Cu1 K1 Nd2 S3 Se1 [P-4m2, no. 115]
functional: ML-r2SCAN
formation enthalpy: -1.85 eV per atom

ordered Ba0.5Ca0.5CuSi [P-3m1, no. 164]
functional: ML-r2SCAN
formation enthalpy: -0.38 eV per atom

Co1 Cr1 W1 [Imma, no. 74]
functional: ML-r2SCAN
formation enthalpy: 0.18 eV per atom

Cu4 F2 P4 Y3 [I4/mmm, no. 139]
functional: ML-r2SCAN
formation enthalpy: -1.60 eV per atom